Estimates, from a fitted model

For each compound: ML-estimated polycrystalline bulk modulus [GPa]; ML-estimated thermal conductivity κ [W/(cm K)]
BaPd2Sb3 | 65 0.117
Pd3Ru2 | 231 0.68
Mn2Mo3N (manganese molybdenum nitride) | 239 0.143
Mn0.9Fe0.1CoGe | 127 0.051
intermetallic Sc6Ni7Ga16 | 114 0.179
RhGe2 (rhodium germanide) | 151 0.152
S6Sr | 20.2 0.0136
La0.008Y0.992As0.99P0.01O4 | 142 0.097
intermetallic Zr2Sc3Pd2 | 96 0.056
Hf0.96Zr0.04N0.94 (hafnium zirconium nitride) | 262 0.55
TiTe12 (titanium telluride) | 25.7 0.0079
CuAsRh | 146 0.089
YCrP3 (yttrium chromium phosphide) | 116 0.0454
Al0.47BMoAs0.53 | 192 0.172
CrPd2O4 (chromium palladium oxide) | 128 0.061
Fe3C2 | 210 0.145
Cd4Ta2O9 (cadmium tantalum oxide) | 146 0.0307
NdMnAsO0.9F0.1 (P4/nmm) | 75 0.0414
Cu3Sn2Te4Se | 48.5 0.0118
NiSn2Ge2S7 | 32.2 0.0107
Fe0.6944Ir0.1736Si2 (iron iridium silicide) | 175 0.097
CrK2N5O15 (P3221, no. 154) | 20.4 0.0147
La2SmScO6 (lanthanum samarium scandium oxide) | 152 0.0226
Sr2B5BrO9 | 70 0.0241